Mo in Im$\bar{3}$m, dilute limit of Nb doping by ML-r²SCAN => heat of solution with respect to the pure elemental solute -0.5 eV